Machine-learning estimates for real and hypothetical materials (not calculations).

With ML-r2SCAN, we obtain for LaYCd2P2O2 [C2] a me* of 0.53 mₑ. With ML-HSE06, we obtain for Mo on V's site in V2O5 [Cmcm] (remark: further charges may be stable) a transition level ε(+1/0) measured from the VBM of 2.82 eV. With ML-HSE06, we obtain for NaFe2(AsO4)(SO4)2 [P-1] an estimated band gap Eg of 3.63 eV. Calculations on AgNbO3/SrSn0.75Zr0.25O3 on a (001) KTaO3 substrate with an ML model of a dielectric-dependent hybrid + SOC (remark: this method failed a lab check) yield a VBO (first layer − the second layer) of 1.42 eV. Calculations on the SrRuH8 (101) surface [I4_1/acd] with ML-r²SCAN+rVV10 yield a surface energy γ of 0.41 J m-2. Calculations on HoTmCr2Ir18W4 [Cmcm] with ML-r2SCAN yield a shear modulus G of 165 GPa. With ML-HSE06, we obtain for Cs2CaP2O6 [R-3m] an estimated band gap Eg of 6.59 eV. With ML-r2SCAN, we obtain for a N-on-O substitution in hafnon (HfSiO4) (remark: further charges may be stable) a transition level ε(0/−1) measured from the VBM of 2.51 eV.